Rough figures, taken from calculations and perturbed at random.

Applied to cubic Rh2P(100) on a cubic GaSb(100) substrate (remark: this method failed a lab check: work of separation), approximate r2SCAN+rVV10 gives the separation work as about 2.91 J/m2.
When Pt(001) on BeO(10−10) (remark: this method failed a lab check: a work of adhesion's change between two substrates) is treated with approximate r2SCAN+rVV10, the ideal work of separation (W_sep) is 1.06 J/m2.
The approximate r2SCAN+rVV10 prediction for the separation work of SiO2(001) [I-42d] on a cubic MgO(100) substrate is 1.54 J/m2.
The approximate r2SCAN+rVV10 ideal work of separation (W_sep) for Zn(0001) on LaScO3(100) (remark: this method failed a lab check: a work of adhesion's change between two substrates) is 0.89 J/m2.
If you need the ideal work of separation (W_sep) for Os(0001) on PbWO4(101) (remark: this method failed a lab check: a work of adhesion's change between two substrates), approximate r2SCAN+rVV10 gives about 0.99 J/m2.
Method: approximate r2SCAN+rVV10; property: ideal work of separation (W_sep); structure: Pt(001) on Mg-terminated KMgF3(001) (remark: this method failed a lab check: a work of adhesion's change between two substrates); value: 0.9 J/m2.
Note on monoclinic Nb2O5(100) on a rhombohedral MgTiO3(01-12) substrate: separation work with approximate r2SCAN+rVV10 is about 2.49 J/m2.
